These calculated values have been blurred a little, so none is exact.

The approximate r²SCAN+rVV10 with HSE06 band edges prediction for the band offset VBM(film) − VBM(substrate) of tetragonal AgAlS2(101) on a tetragonal ZnP2(001) substrate is about -1.0 eV.
Note that the approximate r²SCAN+rVV10 with HSE06 band edges band offset VBM(film) − VBM(substrate) for trigonal CuScS2(11-20) on an orthorhombic Cu2MgSiS4(110) substrate is about -0.11 eV.
The approximate r²SCAN+rVV10 with HSE06 band edges prediction for the band offset VBM(film) − VBM(substrate) of InSe(0001) [P63/mmc] on a triclinic In4Sn3O12(001) substrate is 1.89 eV.
This section concerns cubic LaAlO3(110) on a monoclinic Y2GeO5(20-1) substrate, whose band offset VBM(film) − VBM(substrate) in approximate r²SCAN+rVV10 with HSE06 band edges is -0.1 eV.
Going by approximate r²SCAN+rVV10 with HSE06 band edges, the band offset VBM(film) − VBM(substrate) for Fd-3m La2Hf2O7(110) on I4/mmm Ba2ZrS4(110) should be about -1.71 eV.
For the band offset VBM(film) − VBM(substrate) for cubic PbS(111) on a rhombohedral Ca2AsI(0001) substrate, the approximate r²SCAN+rVV10 with HSE06 band edges value is 0.15 eV.
As for cubic ZrOS(100) on an orthorhombic Sr3Sn2O7(100) substrate, the band offset VBM(film) − VBM(substrate) with approximate r²SCAN+rVV10 with HSE06 band edges comes out at about 1.8 eV.
The table lists the approximate r²SCAN+rVV10 with HSE06 band edges band offset VBM(film) − VBM(substrate) for cubic ZnSe(110) on an orthorhombic CaNb2O6(100) substrate as about 2.2 eV.
Q: What is the approximate r²SCAN+rVV10 with HSE06 band edges band offset VBM(film) − VBM(substrate) for tetragonal ZnSnSb2(110) on a cubic ScNiBi(110) substrate? A: -0.65 eV.
Note on Fm-3m ScN(100) on Pmn21 Cu2HgSiS4(110): band offset VBM(film) − VBM(substrate) with approximate r²SCAN+rVV10 with HSE06 band edges is 0.16 eV.
The band offset VBM(film) − VBM(substrate) obtained with approximate r²SCAN+rVV10 with HSE06 band edges for monoclinic V2O5(001) on a hexagonal MoS2(0001) substrate is about -2.43 eV.
For monoclinic Ag2SiS3(10-1) on a trigonal SnS2(0001) substrate, approximate r²SCAN+rVV10 with HSE06 band edges gives the band offset VBM(film) − VBM(substrate) as 1.3 eV.
For a system consisting of orthorhombic K2SO4(100) on a rhombohedral Sb2Te3(0001) substrate, the approximate r²SCAN+rVV10 with HSE06 band edges band offset VBM(film) − VBM(substrate) is -1.6 eV.
Here the band offset VBM(film) − VBM(substrate) for P-4m2 InGaP2(001) [zincblende (100)] on C2221 BaNb2O6(021) is given by approximate r²SCAN+rVV10 with HSE06 band edges as about 3.67 eV.
Density functional theory with approximate r²SCAN+rVV10 with HSE06 band edges puts the band offset VBM(film) − VBM(substrate) for monoclinic As2S3(010) on a tetragonal AgInS2(110) substrate at about -0.9 eV.
